# Output of a DFT surrogate for known or invented materials (not calculations)

formula; symmetry; method; bulk modulus B_0 [GPa]
Ba4Y2Sc3InO13; R-3m; ML-r²SCAN; 125
SrNi2Ti2O7; Fmm2; ML-r²SCAN+U; 152
PdSnWO6; P312; ML-r²SCAN; 174
Ca2Sm4Sb3N2; P4/nmm; ML-r²SCAN+rVV10; 69
Fe24N11; C2/c; ML-LDA; 253
Th12AgAs9Au2; C2/c; ML-r²SCAN+rVV10; 104
K4Al3HSi3O12; P-43n; ML-r²SCAN; 64
LiPu2N3; Immm; ML-r²SCAN; 138
Co3Mn2As4; C2/m; ML-r²SCAN; 89
K2VSbS5; P21/m; ML-r²SCAN+rVV10; 16.8
Y3S4; C2/m; ML-r²SCAN; 64
MnCo10Ni7Se18; P3; ML-r²SCAN; 75
Zr8Be2Cu3Ru2Pt4; P21/m; ML-r²SCAN; 160
Ho3RuC4; C2/m; ML-r²SCAN; 147
Li2ReTcO8; I-4c2; ML-r²SCAN+rVV10; 30.3
YAl2Zn2Co; Imm2; ML-r²SCAN; 98